Estimated by a model fitted to DFT

crystal  functional  remark  work per unit area to separate the interface into two free surfaces [J/m²]
cubic TaN(100)/fcc Th(100) interface  ML-estimated r2SCAN+rVV10  -  2.67
fluorite-type PrH₂(111)/hexagonal Pt₂B(0001) interface  ML-estimated r2SCAN+rVV10  -  2.89
L12 VRh₃(110)/fcc Rh(111) interface  ML-estimated r2SCAN+rVV10  -  4.87
tetragonal InGaP₂(100) [zincblende (110)]/cubic GaN(110) interface  ML-estimated r2SCAN+rVV10  -  1.54
P4/mbm V3B2(100) on Fm-3m La(100)  ML-estimated r2SCAN+rVV10  -  3.13
Pnma Nb2C(100) on Fm-3m HfC(100)  ML-estimated r2SCAN+rVV10  -  2.55
I4/mcm Zr2Si(001) on F-43m InSb(100)  ML-estimated r2SCAN+rVV10  this method failed a lab check: work of separation  2.64
P4/mmm NbRu(101) on C2/m TaAs2(10-1)  ML-estimated r2SCAN+rVV10  -  2.61